{"formula": "film of AuPb₂ on ZnO (0001̄)", "xc": "ML-r2SCAN", "interfacial energy [J/m²]": 0.92}
{"formula": "Ba2Li2AsP", "sg": "P-6m2", "xc": "ML-r2SCAN+rVV10", "electron band mass [m₀]": 0.52}
{"formula": "tetragonal GeTa₄O₁₂", "sg": "I4̄", "xc": "ML-r2SCAN", "static dielectric constant κ": 36.4}
{"formula": "Li4Hf3S8", "sg": "R-3m", "xc": "ML-r2SCAN", "remark": "without LO-TO splitting", "highest-frequency Γ mode without LO–TO splitting [cm⁻¹]": 387}
{"formula": "rhombohedral TiICl", "sg": "R3m", "xc": "ML-HSE06+D3", "predicted band gap [eV]": 2.06}
{"formula": "a-BO₁.₇₁Be₀.₁₉ on top of GaN", "xc": "ML-r2SCAN with hybrid band edges", "remark": "a learned potential made the glass; this method failed a lab check", "conduction band offset (B₁O₁.₇₁Be₀.₁₉ relative to GaN) [eV]": 4.62}
{"formula": "monolayer WSi2N4 on Zn(0001)", "xc": "ML-r2SCAN+rVV10", "work of separation without relaxation [J/m²]": 0.38}
{"formula": "MoAg3", "sg": "Pm-3m", "xc": "ML-r2SCAN", "room-temperature resistivity [μΩ·cm]": 11.5}